Surrogate-model predictions

1. SrO(001)/Cu(001) interface: estimated r2SCAN+rVV10 (remark: this method failed a lab check: a work of adhesion's change between two substrates) work of separation 1 J/m²